Formula, Space group, System, Theory, Solution energy E_sol (elemental solute reference) [eV]
C, P63/mmc, dilute Ti solute, ML-r2SCAN+rVV10, 4.46
bcc chromium, -, Au in dilute solid solution, ML-r²SCAN, 1.01